Rough figures, taken from calculations and perturbed at random.

With exchange and correlation described by approximate hybrid DFT (HSE06), the 3D migration barrier for S migration by the interstitial mechanism in Y2O3 (Ia-3, bixbyite, charge -2) (remark: In r2SCAN a form with the displaced host atom further from the guest, or the host further rearranged, lies up to 1.1 eV below the lowest compact form) is about 1.77 eV.
What does approximate hybrid DFT (HSE06) give for the association energy for (Ti_Hf-F_i) (q = 0) from Ti_Hf (q = 0) + F_i (q = 0) (positive if bound) of Ti on Hf's site next to interstitial F in monoclinic HfO2 (P21/c) (remark: the host may rearrange around Ti_Hf–F_i(0); Ti_Hf–F_i can rearrange into a lower defect; the host may rearrange around F_i(0); F_i can rearrange into a lower defect)? about 0.50 eV.
With exchange and correlation described by approximate DFT (r2SCAN), the segregation energy at the most favorable site for the Ti(Li) alloy at 550 K is about -0.67 eV.
Approximate hybrid DFT (HSE06) predicts the association energy for neutral pair from neutral constituents (positive if bound) for a P substitutional on Se neighboring a Cl substitutional on Se (PSe–ClSe) in 2H-WSe2 (P63/mmc) to be about 1.29 eV.
